Surrogate-model predictions

At the ML-predicted r²SCAN+rVV10 level, CoGe₂(201) covered by TiH₂(112) shows a work of separation per unit area of 2.1 J m⁻².
At the ML-predicted r²SCAN+rVV10 level, I41/amd Mo2N(100) on P4/nmm LaCuOSe(100) (remark: this method failed a lab check: work of separation) shows a work of separation per unit area of 1.5 J m⁻².
According to ML-predicted r²SCAN+rVV10, P213 PdGa(100) on I4/mmm In(110) has a work of separation per unit area of 1.7 J m⁻².
At the ML-predicted r²SCAN+rVV10 level, Pm-3m AuZn(111) on P63/mmc RhTe(10-10) shows a work of separation per unit area of 1.5 J m⁻².